Approximate values from a learned model for possibly hypothetical materials

When Cs5Cd4P2Te2I3 [P4/mmm] is calculated with ML-r2SCAN, the incompressibility is 18 GPa.

We ran ML-PBEsol on Ti5Ge4N3 [R-3m] and found that its incompressibility is 172 GPa.

We ran ML-r2SCAN+rVV10 on Nb4Ni8Sb7Te11 [P4mm] and found that its incompressibility is 70 GPa.

We ran ML-r2SCAN on Ac6PuO12 [R-3] and found that its incompressibility is 115 GPa.

We ran ML-r2SCAN on Ta2Ti6C [P-3] and found that its incompressibility is 146 GPa.

We ran ML-r2SCAN on Nd3Zn4Zr4 [P2/c] and found that its incompressibility is 71 GPa.

When BeHf8Te4 [I-42m] is calculated with ML-r2SCAN, the incompressibility is 88 GPa.

We ran ML-r2SCAN+D4 on Na2BaSiO4 [I-42m] and found that its incompressibility is 79 GPa.

When Gd2FeGe3 [P6/mmm] is calculated with ML-r2SCAN, the incompressibility is 89 GPa.

We ran ML-r2SCAN on Cr3Rh4Ge [I4mm] and found that its incompressibility is 192 GPa.

When Na3Li3SeS2 [C2] is calculated with ML-r2SCAN, the incompressibility is 34 GPa.

We ran ML-r2SCAN on SrBr2 [Fm-3m] and found that its incompressibility is 30 GPa.